Estimated by a model fitted to DFT

Within surrogate r2SCAN+rVV10, CoAl(110) bonded to Al-terminated LiAlO2(101) (γ-LiAlO2 type) (remark: this method failed a lab check: a work of adhesion's change between two substrates) is found to have a work of separation W_sep of 1.59 J/m2. Within surrogate r2SCAN+rVV10, C2/c Cu6Sn5(001) on Ibam Na3AgO2(001) (remark: this method failed a lab check: work of separation) is found to have a work of separation W_sep of 1.12 J/m2. Within surrogate r2SCAN+rVV10, a MgBe2N2(0001)/4H SiC(10-10) stack is found to have a work of separation W_sep of 2.79 J/m2. Pnma Ca2GeO4(010) on R-3 ZnSnF6(01-12) was studied in surrogate r2SCAN+rVV10, where its work of separation W_sep equals 1.14 J/m2. a PdHg(101)/InF3(10-14) stack was studied in surrogate r2SCAN+rVV10 (remark: this method failed a lab check: work of separation), where its work of separation W_sep equals 0.78 J/m2. Within surrogate r2SCAN+rVV10, Pm-3m ZrRu(100) on Fd-3m LaRu2(111) is found to have a work of separation W_sep of 3.21 J/m2. Within surrogate r2SCAN+rVV10, a Ba3GeO(010)/FeS2(100) stack is found to have a work of separation W_sep of 1.12 J/m2. Within surrogate r2SCAN+rVV10, a Ru(0001)/Pd4S(110) stack is found to have a work of separation W_sep of 4.22 J/m2. a TiRu(100)/TbZn(111) stack was studied in surrogate r2SCAN+rVV10, where its work of separation W_sep equals 3.96 J/m2. Within surrogate r2SCAN+rVV10, TiN(001) bonded to N-terminated Ti3AlN(001) (antiperovskite type) (remark: this method has passed no lab check, and failed one on pairs that react) is found to have a work of separation W_sep of 2.65 J/m2. Within surrogate r2SCAN+rVV10, a NbSe3(10-1)/RbI(100) stack (remark: this method failed a lab check: work of separation) is found to have a work of separation W_sep of 0.22 J/m2. Within surrogate r2SCAN+rVV10, P6/mmm AlB2(0001) on F-43m ZnS(111)B (remark: this method failed a lab check: work of separation) is found to have a work of separation W_sep of 0.78 J/m2. a Ni2In3(01-11)/Cr3Si(100) stack was studied in surrogate r2SCAN+rVV10, where its work of separation W_sep equals 3.05 J/m2. a WN(10-12)/Ag2SeO4(011) stack was studied in surrogate r2SCAN+rVV10 (remark: this method failed a lab check: work of separation), where its work of separation W_sep equals 3.37 J/m2. a TaC(100)/GeF2(100) stack was studied in surrogate r2SCAN+rVV10 (remark: this method failed a lab check: work of separation), where its work of separation W_sep equals 0.87 J/m2. a PbSe(100)/TiPtSn(100) stack was studied in surrogate r2SCAN+rVV10, where its work of separation W_sep equals 1.52 J/m2. a 1T'-MoTe2(001)/PdCoO2(01-15) stack was studied in surrogate r2SCAN+rVV10, where its work of separation W_sep equals 1.25 J/m2. Within surrogate r2SCAN+rVV10, a TbHg(110)/Ta2B(101) stack is found to have a work of separation W_sep of 3.12 J/m2. an Ir(111)/Cu2GeTe3(010) stack was studied in surrogate r2SCAN+rVV10, where its work of separation W_sep equals 2.23 J/m2. Within surrogate r2SCAN+rVV10, Pnma Ca2Si(001) on I41/a BaMoO4(112) is found to have a work of separation W_sep of 1.1 J/m2. Pnma Sb2Se3(100) on R-3m NaLuS2(10-14) was studied in surrogate r2SCAN+rVV10, where its work of separation W_sep equals 0.34 J/m2. Within surrogate r2SCAN+rVV10, a CuAu3(100)/cubic ZnS(100) stack (remark: this method failed a lab check: work of separation) is found to have a work of separation W_sep of 1.27 J/m2. Within surrogate r2SCAN+rVV10, a Ta(100)/ScAlN2(110) [wurtzite (10-10)] stack (remark: this method failed a lab check: work of separation) is found to have a work of separation W_sep of 2.6 J/m2. Fd-3m HfMo2(100) on Pnma BaCO3(101) was studied in surrogate r2SCAN+rVV10 (remark: this method failed a lab check: work of separation), where its work of separation W_sep equals 1.29 J/m2. Within surrogate r2SCAN+rVV10, a NbSb2(001)/ZrB2(10-11) stack is found to have a work of separation W_sep of 2.94 J/m2. a Pt2Ge(10-10)/MoGe2(101) stack was studied in surrogate r2SCAN+rVV10, where its work of separation W_sep equals 3.26 J/m2. a TaMoN(001)/TaB(001) stack was studied in surrogate r2SCAN+rVV10, where its work of separation W_sep equals 3.22 J/m2. P-6m2 WN(10-10) on Fm-3m GeTe(110) was studied in surrogate r2SCAN+rVV10 (remark: this method failed a lab check: work of separation), where its work of separation W_sep equals 0.6 J/m2. Pm-3m YAg(110) on Pmmn RuB2(100) was studied in surrogate r2SCAN+rVV10, where its work of separation W_sep equals 3.23 J/m2. a fcc Co(111)/TmIn3(100) stack was studied in surrogate r2SCAN+rVV10, where its work of separation W_sep equals 2.72 J/m2. Within surrogate r2SCAN+rVV10, a Mo3Ge(110)/Cs2SnCl6(110) stack (remark: this method failed a lab check: work of separation) is found to have a work of separation W_sep of 1.41 J/m2. Within surrogate r2SCAN+rVV10, a Pd(111)/trigonal SiO2(10-11) stack (remark: this method failed a lab check: work of separation) is found to have a work of separation W_sep of 2.01 J/m2.